A fitted model's guesses for known or invented materials (not calculations).

We ran ML-r2SCAN+rVV10 on tetragonal TaP(101) on a cubic CaO(100) substrate (remark: this method failed a lab check) and found that its work of separation is 1.11 J/m^2. We ran an ML model of a dielectric-dependent hybrid+SOC on β-Al1.25In0.25Ga0.5O3/β-(Al0.75Ga0.25)2O3, pseudomorphic on β-Al0.25Ga1.75O3(010) (remark: this method failed a lab check) and found that its barrier height for holes going from the first layer to the second layer is -0.01 eV. When zinc iron oxide (Zn3Fe4O9) [Cm] is calculated with ML-r2SCAN, the ΔH_f is -1.64 eV per atom. When CaSc2Ga2SbS9 [Pca21] is calculated with ML-r2SCAN+rVV10 (remark: without LO-TO splitting), the ω_max(Γ) is 405 cm-1. We ran ML-r2SCAN+rVV10 with HSE06 band edges on orthorhombic SiS2(100) grown on cubic MgO(100), lattice match 2 and found that its barrier height for holes going from the film to the substrate is -0.71 eV. We ran ML-r2SCAN+rVV10 on non-crystalline Zr0.3Hf0.28B0.23Ti0.19O1.885 (remark: a learned potential made the glass) and found that its gravimetric density is 5.77 g/cm3. We ran ML-HSE06+SOC on In0.3125Ga0.6875As0.3125Sb0.6875/AlAs on In0.1875Ga0.8125As(001) (remark: this method failed a lab check) and found that its barrier height for electrons going from the first layer to the second layer is 0.05 eV. When Al(111) on Nb2O5(100) (B-type pentoxide structure) is calculated with ML-r2SCAN+rVV10 (remark: this method failed a lab check), the work of separation is 1.25 J/m^2. When carbon-site aluminum in SiC [P3m1] is calculated with ML-HSE06 (remark: further charges may be stable), the donor level (1+/0) above E_v is 1.36 eV. When tantalum zinc germanide (Ta3Zn12Ge2) [C222] is calculated with ML-r2SCAN, the K_0 is 131 GPa. When the (105) face of Cu2GeTe2S [Imm2] is calculated with ML-RPBE, the E_ads(H) from RPBE is -0.03 eV. We ran ML-r2SCAN on intermetallic Zr2AlNi7Pt5 [P4mm] and found that its elastic shear modulus is 87 GPa. When a crystalline MoTiN2/a-HfO2 gate stack is calculated with ML-r2SCAN (remark: a learned potential made the glass), the W_sep (unrelaxed) is 1.99 J/m^2. When amorphous Al52Se48 oxynitride with 5% N is calculated with an ML model of a learned potential, the specific mass is 3.33 g/cm3. When cubic PrMg(100) on a cubic CdO(100) substrate, lattice match 2 is calculated with ML-r2SCAN+rVV10 (remark: this method failed a lab check), the work of separation is 2.57 J/m^2. We ran ML-r2SCAN on calcium europium nickel hydride (CaEuNiH6) [F-43m] and found that its predicted band gap is 0.04 eV. We ran ML-r2SCAN on a neutral missing cadmium atom in mercury cadmium beryllium telluride (Hg2CdBeTe4) [I-42m] (Cd-rich limit) and found that its E_f is 2.13 eV. We ran ML-r2SCAN+rVV10 on the (210) face of CaZr15SiN7 [P4/nmm] and found that its workfunction is 3.41 eV. When thallium potassium mercury chloride (TlKHgCl4) [P21/m] is calculated with ML-HSE06, the predicted band gap is 3.90 eV. When thallium zinc chloride (Tl2ZnCl4) [Pnma] is calculated with ML-r2SCAN+rVV10, the hole eff. mass is 1.65 m_e. We ran ML-r2SCAN+rVV10 on non-crystalline Te0.83Zn0.14Ca0.03O1.83 (remark: a learned potential made the glass) and found that its energy of formation from the elements is -1.19 eV per atom. When a neutral missing sulfur atom in LuGeS3 [R-3] (S-rich limit) is calculated with ML-HSE06+D3, the E_f is 2.47 eV. When intermetallic CaSn8 [P-3m1] is calculated with ML-r2SCAN, quasi-harmonic to first order, the average linear CTE at room temperature (r2SCAN) is 12.0 ppm/K. When the interchange of one Bi atom and one Sr atom in Sr6BiAl(SbO3)6 [R-3] (charge: 0) is calculated with ML-r2SCAN, the total energy change on exchanging the positions of two nearby atoms is 0.60 eV. We ran ML-r2SCAN+rVV10 on Mg3Al5SiSb3Te4 [Pm] and found that its elastic shear modulus is 22.1 GPa. When palladium germanide (Pd3Ge) [Pm-3m] is calculated with ML-r2SCAN, the predicted band gap is 0.00 eV. We ran ML-r2SCAN on a neutral missing silicon atom in vanadium manganese beryllium silicide (V5MnBeSi) [Pmm2] (Si-rich limit) and found that its E_f is 4.16 eV. We ran ML-r2SCAN+rVV10 on Li2HgHfS4 [C2/m] (temperature: 300) and found that its isotopically pure average lattice thermal conductivity at room temperature (r2SCAN, BTE) is 1.52 W/(m·K). When the (100) face of intermetallic Rb2Ni9In7 [Pbam] is calculated with ML-PBEsol, the workfunction is 2.69 eV. We ran ML-RPBE on the (20-1) face of lithium germanide (Li5Ge7) [C2/m] and found that its workfunction is 3.59 eV. We ran ML-r2SCAN+rVV10 on cubic Si(111) on a trigonal ZrS2(0001) substrate (remark: this method failed a lab check) and found that its work of separation is 1.07 J/m^2. When the Ge(111)–CaPb3 interface is calculated with ML-r2SCAN with HSE06 band edges (remark: this method failed a lab check), the E_c − E_F at the interface is 0.48 eV.